Estimates for ideal, clean interfaces

* calcium zirconate (001)/barium zirconate (110) stack: ML-predicted r2SCAN+rVV10 work of separation W_sep 3.05 J m⁻²
* zinc(0001)/baryte-type barium sulfate (100) interface: ML-predicted r2SCAN+rVV10 (remark: this method failed a lab check: a work of adhesion's change between two substrates) work of separation W_sep 0.33 J m⁻²
* titanium digermanide (010)/lithium(111) stack: ML-predicted r2SCAN+rVV10 work of separation W_sep 1.89 J m⁻²
* PtSb(101̄0)/AlGaAs₂(100) [zincblende (110)] stack: ML-predicted r2SCAN+rVV10 (remark: this method failed a lab check: work of separation) work of separation W_sep 1.41 J m⁻²
* P-31c Ti3O(10-10) on P6/mmm SrPd5(11-21): ML-predicted r2SCAN+rVV10 work of separation W_sep 3.85 J m⁻²
* I4/mmm In(101) on P-31c Ti6O(0001): ML-predicted r2SCAN+rVV10 work of separation W_sep 2.8 J m⁻²
* MgTe₂O₅(001)/potassium sulfide (110) stack: ML-predicted r2SCAN+rVV10 work of separation W_sep 0.83 J m⁻²
* YPt₂(111)/CaMg₂Bi₂(0001) stack: ML-predicted r2SCAN+rVV10 (remark: this method failed a lab check: work of separation) work of separation W_sep 1.7 J m⁻²
* tantalum dioxide (100)/magnesium aluminate (111) stack: ML-predicted r2SCAN+rVV10 (remark: this method failed a lab check: work of separation) work of separation W_sep 1.33 J m⁻²
* Y₅Ge₃(0001)/tantalum nitride (101̄0) (P6̄m2) stack: ML-predicted r2SCAN+rVV10 work of separation W_sep 1.92 J m⁻²
* TiW(110) [bcc (110)]/vanadium nitride (100) stack: ML-predicted r2SCAN+rVV10 work of separation W_sep 3.67 J m⁻²
* Pm-3m YB6(111) on P63/mmc NiSb(10-10): ML-predicted r2SCAN+rVV10 work of separation W_sep 0.85 J m⁻²
* I4/mcm CuAl2(101) on R-3m Y2C(10-14): ML-predicted r2SCAN+rVV10 work of separation W_sep 2.33 J m⁻²
* calcium(111)/Fe2P-type palladium silicide (101̄1) interface: ML-predicted r2SCAN+rVV10 (remark: this method has passed no lab check, and failed one on pairs that react) work of separation W_sep 2.57 J m⁻²
* TbHg(111)/magnesium sulfide (100) stack: ML-predicted r2SCAN+rVV10 (remark: this method failed a lab check: work of separation) work of separation W_sep 1.01 J m⁻²
* Im-3m Cs(110) on P-43n Ag3PO4(110): ML-predicted r2SCAN+rVV10 (remark: this method failed a lab check: work of separation) work of separation W_sep 1.53 J m⁻²